Estimated by a model fitted to DFT

* ZB InP, nearest-neighbour pair of a single Al atom replacing In and the N_i defect: ML-HSE06 (remark: shallow levels aren't counted) 0/-1 thermodynamic level below the CBM 0.43 eV
* c-BN, first-neighbour pair formed by Hf substituting for B and Ga at a site normally held by B: estimated HSE06 (remark: shallow levels aren't counted) +1/0 thermodynamic level below the CBM 1.34 eV
* monoclinic HfO2, Nb on the Hf site next to a Cu_i interstitial: ML-predicted HSE06 (remark: shallow levels aren't counted) +1/0 thermodynamic level below the CBM 1.6 eV
* β-Si3N4, one La atom in place of a host Si atom next to Li at an interstitial site: ML-HSE06 (remark: shallow levels aren't counted) distance of the 0/-2 level below the conduction band 0.6 eV
* zinc-blende GaAs (space group F-43m), N atom at an interstitial site beside Y in place of one Ga atom: ML-estimated HSE06 (remark: shallow levels aren't counted) +1/0 thermodynamic level below the CBM 1.03 eV
* rock-salt MgO, Te on O's site next to interstitial Li: ML-estimated HSE06 (remark: shallow levels aren't counted) charge transition level (+2/+1) below the conduction band minimum 5.34 eV
* α-Al2O3, Fe on the Al site beside Cl at an O site: ML-HSE06 (remark: shallow levels aren't counted) charge transition level (0/-1) below the conduction band minimum 1.27 eV
* Hf0.5Zr0.5O2 in hafnia's polar orthorhombic form, with Hf and Zr in alternate (001) planes, Y_Hf-Mn_i complex: estimated HSE06 (remark: shallow levels aren't counted) depth of the -2/-3 level below the CBM 0.06 eV
* 4H-SiC, O_C substitutional defect as a nearest neighbour of an interstitial Na atom: ML-predicted HSE06 (remark: shallow levels aren't counted) E_C − ε(+3/+2) 2 eV
* 2H-WS2 (space group P63/mmc), V_S vacancy beside substitutional Ti on the W sublattice: ML-predicted HSE06 (remark: shallow levels aren't counted) transition level below conduction band (-1/-2) 0.77 eV
* wurtzite AlN, Ti_Al substitutional defect and one I atom in place of a host N atom side by side: ML-estimated HSE06 (remark: shallow levels aren't counted) depth of the +1/0 level below the CBM 0.82 eV
* cubic CaF2, Zn-on-Ca substitution immediately neighbouring a single Zr atom replacing Ca: surrogate HSE06 (remark: shallow levels aren't counted) CBM-referenced depth of ε(0/-1) 1.26 eV
* cubic Sc2O3 (space group Ia-3), fluorine substituting for oxygen paired with interstitial lithium: estimated HSE06 (remark: shallow levels aren't counted) ε(0/-2) measured down from the conduction band edge 0.04 eV
* zircon-type HfSiO4, Cu on Hf's site next to Si on Hf's site: ML-predicted HSE06 (remark: shallow levels aren't counted) transition level below conduction band (-2/-3) 3.8 eV
* α-quartz SiO2 (space group P3221), complex of carbon substituting for silicon and a Sc_Si substitution: ML-estimated HSE06 (remark: shallow levels aren't counted) transition level below conduction band (+1/0) 7.09 eV
* anatase (TiO2), one Sn atom in place of a host Ti atom in the first coordination shell of N at a site normally held by O: ML-HSE06 (remark: shallow levels aren't counted) CBM-referenced depth of ε(+7/+5) 2.36 eV
* bixbyite In2O3, Na on In's site next to interstitial Na: estimated HSE06 (remark: shallow levels aren't counted) CBM-referenced depth of ε(0/-1) 1.99 eV
* 2H-MoS2 (space group P63/mmc), Cl atom occupying a S site paired with an Y_Mo substitution: estimated HSE06 (remark: shallow levels aren't counted) transition level below conduction band (0/-1) 1.19 eV
* zinc-blende SiGe (space group F-43m), H_i defect in the first coordination shell of interstitial Li, an ordered alloy: ML-predicted HSE06 (remark: shallow levels aren't counted) E_C − ε(+2/0) 1.1 eV
* hexagonal GaN, Mn on Ga's site next to Mo on Ga's site: surrogate HSE06 (remark: shallow levels aren't counted) CBM-referenced depth of ε(+2/+1) 1.86 eV
* cubic Y2O3, Lu on Y's site next to interstitial O: ML-HSE06 (remark: shallow levels aren't counted) CBM-referenced depth of ε(+1/0) 4.86 eV
* rutile GeO2, 1NN complex of substitutional Sc on the Ge site with the Ba-on-Ge substitution: ML-HSE06 (remark: shallow levels aren't counted) transition level below conduction band (-2/-3) 1.53 eV
* hexagonal La2O3 (space group P-3m1), substitutional Nb on the La sublattice beside Br on the O site: estimated HSE06 (remark: shallow levels aren't counted) energy of the -1/-2 transition below the conduction band bottom 0.35 eV
* zinc-blende GaP, S on P's site next to Ta on Ga's site: estimated HSE06 (remark: shallow levels aren't counted) transition level below conduction band (+1/0) 0.46 eV